Values estimated by a neural network (not simulated directly).

CeCaPO in Pm was studied in ML-r²SCAN+rVV10, where its isotopically pure average lattice thermal conductivity at 300 K (r2SCAN, BTE) equals 4.9 W/(m K).

Ag2 Cd1 Sn1 Te4 in Pc was studied in ML-r²SCAN+rVV10, where its isotopically pure average lattice thermal conductivity at 300 K (r2SCAN, BTE) equals 0.78 W/(m K).

Within ML-DFT (r2SCAN), B5 Ca2 H3 O11 in C2 (T = 300 K) is found to have a phonon thermal conductivity of the isotopically pure crystal of 4.0 W/(m K).

O16 Sr1 Y10 in R3m was studied in ML-DFT (r2SCAN), where its isotopically pure average lattice thermal conductivity at 300 K (r2SCAN, BTE) equals 7.3 W/(m K).

Cu3 Ge1 In6 Pu1 Te13 in R3 (temperature: 300) was studied in ML-r²SCAN+rVV10, where its isotopically pure average lattice thermal conductivity at 300 K (r2SCAN, BTE) equals 0.60 W/(m K).

Rb10Cu2Bi3Sb in Imm2 (temperature: 300) was studied in ML-r²SCAN+rVV10, where its isotopically pure average lattice thermal conductivity at 300 K (r2SCAN, BTE) equals 0.303 W/(m K).

Be1 O3 Pt1 in R3c (T = 300 K) was studied in ML-DFT (r2SCAN), where its phonon thermal conductivity of the isotopically pure crystal equals 43 W/(m K).

Within ML-r²SCAN+U, Cu4 O5 Zn1 in Immm (T = 300 K) is found to have a phonon thermal conductivity of the isotopically pure crystal of 10.0 W/(m K).

Within ML-DFT (r2SCAN), Ag2MgO2 in Cm is found to have an isotopically pure average lattice thermal conductivity at 300 K (r2SCAN, BTE) of 3.9 W/(m K).

Within ML-DFT (r2SCAN), In1 La3 O6 in Cmc21 (T = 300 K) is found to have a phonon thermal conductivity of the isotopically pure crystal of 3.14 W/(m K).

Within ML-r²SCAN+rVV10, As1 Se1 W1 in R-3m (temperature: 300) is found to have an isotopically pure average lattice thermal conductivity at 300 K (r2SCAN, BTE) of 30.3 W/(m K).

SrS2O5 in Pbcn was studied in ML-DFT (r2SCAN), where its isotopically pure average lattice thermal conductivity at 300 K (r2SCAN, BTE) equals 1.14 W/(m K).

La3MnInTe7 in P63 (at 300 K) was studied in ML-DFT (r2SCAN), where its phonon thermal conductivity of the isotopically pure crystal equals 0.77 W/(m K).

Within ML-r²SCAN+rVV10, Ag2 K1 Nb1 Se4 in P21/c is found to have an isotopically pure average lattice thermal conductivity at 300 K (r2SCAN, BTE) of 0.34 W/(m K).

Within ML-DFT (r2SCAN), As1 Si1 in P63mc is found to have an isotopically pure average lattice thermal conductivity at 300 K (r2SCAN, BTE) of 52 W/(m K).

Hf9 La2 O21 Se2 Te1 in P21/c (temperature: 300) was studied in ML-DFT (r2SCAN), where its isotopically pure average lattice thermal conductivity at 300 K (r2SCAN, BTE) equals 3.4 W/(m K).